Estimates, from a fitted model

# ML-estimated rigidity [GPa]; ML-estimated Debye temperature [K]; ML-estimated total thermal conductivity [W/mK]
LaMn₂B₂ = 71 440 11.5
Sr₅Ir₂O₉ = 52 360 2.36
Ta10Ga6O = 90 300 9.7
Ti2AlC0.27N0.73 = 120 720 25.5
Pd₂Sn = 32 210 27.3
Fe₄MoAsB₂ = 100 500 11.5
Cs₃N₆₀ = 2.7 120 1.30
Ba₀.₉₂Co₄Ge₄.₅₉As₇.₄₁ = 63 350 2.71
GaBMo = 130 560 27.3
Co₃Si₄Cl₂O₁₀ = 40 470 3.92
TaC₀.₈₆₁₃N₀.₀₀₈₇ (space group Fm-3m, No. 225) = 200 550 33.7
Na₂MgO₂ = 45 580 7.6
YbAlCu₂ = 37 260 32.5
Nb₃.₉Ge₀.₁ (space group Pm-3n, No. 223) = 39 280 23.2
Ta₄RuC₃ = 150 430 22.1
Nd₁.₅Bi₀.₅O₃ = 47 320 1.32
Na₁₉Ge₂As₉ = 14 270 1.31
Mo5SiC2 = 130 500 17.8
TaSe₂AsO₈ (space group P4₂/mnm, No. 136) = 32 310 2.35
Dy₅Mn₂Ga₆ = 52 300 3.26
Nb₃.₂Si₀.₈ = 90 360 13.9
Ni0.9Mn0.1 = 90 450 79
PtSi₄ = 68 420 16.3
Nb₁.₆Ta₀.₄O₅ = 62 440 1.90
As₄B₂Zn₃ = 46 340 6.1
CuBaInTe₃ = 18 170 0.73
Nb0.63VMoO0.37 (space group Im-3m) = 90 380 30.2
Ti₃AlGeN = 110 580 9.7
Li2ErBr5 = 11 170 0.68
FeMg₂Sc₂Si₃ = 68 520 4.49
Al₀.₈Co₅.₀₅₆V₁.₂₆₄W₀.₈₈ = 100 430 11.8
NaBaH₃ = 22 330 2.91